About these data: all values are estimated by a machine-learned model of the named method and are neither calculated nor measured. Some random noise has been added.

Applied to N occupying one Si site sitting between the HfRu film and the Si(110) surface (remark: an idealized interface), ML-r2SCAN gives the interface segregation energy (referenced to the dopant inside the semiconductor, negative if the best interface site attracts it) as -3.3 eV.
Question: For zinc-blende AlAs with the Cu_i defect sitting right next to Si substituting for As, what is the binding energy (neutral pair relative to its separate neutral parts, positive if bound) in ML-HSE06? Answer: 2.41 eV.
Going by ML-HSE06, the pairwise binding energy for SiGe with Br occupying one Ge site sitting right next to Mg substituting for Si (remark: all defects neutral) should be 2.5 eV.
If ML-r2SCAN is used for the Nb_i defect at the plane of contact between Nb3Ge (A15) and Si(001) (remark: an idealized interface), the resulting minimum segregation energy (interface minus semiconductor interior, at the most favourable site) is -2.3 eV.
With the ML-r2SCAN functional, the relaxed interfacial work of separation for an overlayer of Ru(0001) on TaB(111) (CrB structure) with 0.40 ML of Cl at the buried interface (remark: not checked against measurements) works out to about 0.2 J/m².
For the O_i defect held at the dopant-decorated vacancy Sn3V in Si (Fd-3m) (remark: all defects neutral), ML-HSE06 gives the interstitial trapping energy as 1.4 eV.
We consider interstitial F at the boundary between Si(111) and a film of Gd5Si3 (remark: an idealized interface), for which the ML-r2SCAN segregation energy (minimum dopant energy over interface sites minus its energy within the semiconductor) is -4.00 eV.
For the O interstitial at the boundary between Si(111) and a film of Hf5Ge3 (remark: an idealized interface), ML-r2SCAN gives the dopant segregation energy (best interface site relative to the semiconductor interior, negative if the interface is preferred) as about -1.53 eV.
The segregation energy (negative when the best interface site is more stable than a site inside the semiconductor) that ML-r2SCAN assigns to an interstitial Cr atom at the BaGe/Si(001) interface (remark: an idealized interface) is about -1.5 eV.
Turning to substitutional Se on the C site and one N atom in place of a host C atom on neighbouring sites in 4H-SiC, the ML-HSE06 pair dissociation energy (energy needed to split the neutral pair into isolated neutral defects) amounts to about 1.3 eV.
